Surrogate-model predictions

Within ML-estimated HSE06, the Re_Hf-Sr_Hf associate in monoclinic hafnium(IV) oxide (P21/c) is found to have an E_bind (positive = bound) for (Re_Hf–Sr_Hf)[+] formed from Re_Hf[3+] + Sr_Hf[2-] of 1.67 eV.

Within estimated HSE06, the Cl_O-Si_Zn associate in wurtzite zinc monoxide is found to have an E_bind (positive = bound) for Fermi energy at the conduction band edge of -1.72 eV.

A defect pair of a substitutional palladium impurity and a substitutional vanadium impurity in c-elemental silicon was studied in ML-estimated HSE06, where its E_bind (positive = bound) for neutral defects equals 1.08 eV.

Within ML-estimated HSE06, B on Hf's site next to Zn on Hf's site in HfSiO4 (I41/amd) is found to have an E_bind (positive = bound) for neutral defects of 1.15 eV.

Within ML-predicted HSE06, the Mg_Ga-K_i associate in zinc-blende gallium monoarsenide is found to have an E_bind (positive = bound) for Fermi energy at the valence band edge of 0.42 eV.

Within ML-estimated HSE06, the As_N-Sr_Ga associate in wurtzite gallium mononitride (P63mc) is found to have an E_bind (positive = bound) for (As_N–Sr_Ga)[2+] formed from As_N[+] + Sr_Ga[+] of 0.91 eV.

Within ML-predicted HSE06, the P_Ge-Na_i associate in quartz-type germanium(IV) oxide is found to have an E_bind (positive = bound) for (P_Ge–Na_i)[2+] formed from P_Ge[+] + Na_i[+] of -0.71 eV.

The Ge_Ga-Sb_Ga associate in beta-gallium sesquioxide (C2/m) was studied in ML-HSE06, where its E_bind (positive = bound) for neutral defects equals 0.06 eV.